Approximate values: calculated results with some random noise added.

The approximate HSE06 prediction for the migration barrier (along [1 1 0]) of V_Ge-mediated Zr_Ge diffusion in rutile germanium dioxide (4- charge state) is 2.81 eV.
With approximate r²SCAN, the migration barrier (in all three dimensions) for He migration by the interstitial mechanism in CdTe (F-43m, zinc-blende, charge 0) is 0.62 eV.
Approximate r²SCAN predicts the migration barrier (in all three dimensions) for Sᵢ migration in aluminum nitride (neutral charge state) to be 1.0 eV.
For the migration barrier (within the (0 0 1) plane) for Co migration by the interstitial mechanism in InGaAs2 (P-4m2, ordered zinc-blende, charge +1, unpaired electrons: 2) (remark: The search reached its limit of time before it had tried every likely hop, so a lower path is likelier than usual), the approximate r²SCAN value is about 0.06 eV.
Approximate r²SCAN puts the migration barrier (in all three dimensions) for V_Sn-mediated Y_Sn diffusion in rutile tin dioxide (5- charge state) (remark: r2SCAN's barrier changed by -0.40 eV from the smaller supercell to the larger, so it may not be converged in the cell's size; The guest and the vacancy have formal charges of one sign, so they may repel, and be kept together only by the definition) at 2.53 eV.
Evaluating the migration barrier (within the (0 0 1) plane) for Auᵢ migration in tetragonal tin monoxide (1+ charge state) with approximate r²SCAN gives 0.27 eV.
Entry for Cl migration by the vacancy mechanism in Y3Al5O12 (Ia-3d, garnet, on O's site, paired with a vacancy of O, charge +3): approximate r²SCAN migration barrier (in all three dimensions) = about 2.1 eV.
